{"formula": "Mg2Fe2P4Se3O24", "sg": "P4_2/mnm, tetragonal", "xc": "ML-r2SCAN", "hole polaron binding [meV]": 359}
{"formula": "CaTbPrPdO5", "sg": "P-3, trigonal", "xc": "ML-r2SCAN", "hole polaron binding [meV]": 255}
{"formula": "Ba2YInS5", "sg": "P2_1/c, monoclinic", "xc": "ML-r2SCAN+rVV10 and r2SCAN", "hole polaron binding [meV]": 87}
{"formula": "K2ZnSb", "sg": "Cmcm, orthorhombic", "xc": "ML-r2SCAN+rVV10 and r2SCAN", "hole polaron binding [meV]": 37}
{"formula": "LaPoCl", "sg": "P4/nmm", "xc": "ML-r2SCAN+rVV10 and r2SCAN", "hole polaron binding [meV]": 25.2}
{"formula": "Sr2Hg2P2O", "sg": "C2, monoclinic", "xc": "ML-r2SCAN", "hole polaron binding [meV]": 35}
{"formula": "LaCu2Se2", "sg": "Pnma, orthorhombic", "xc": "ML-r2SCAN", "hole polaron binding [meV]": 18.9}
{"formula": "AgBi5Se8", "sg": "F-43m, cubic", "xc": "ML-r2SCAN+rVV10 and r2SCAN", "hole polaron binding [meV]": 27.8}
{"formula": "Mg2SiTe4", "sg": "Pnma", "xc": "ML-r2SCAN", "hole polaron binding [meV]": 26.0}
{"formula": "LaScIn2Ir2O12", "sg": "P-31c, trigonal", "xc": "ML-r2SCAN", "hole polaron binding [meV]": 131}
{"formula": "Mg2TiS4", "sg": "I-42m, tetragonal", "xc": "ML-r2SCAN", "hole polaron binding [meV]": 96}
{"formula": "NaC2O3P2H3", "sg": "P2_1/m, monoclinic", "xc": "ML-r2SCAN", "hole polaron binding [meV]": 232}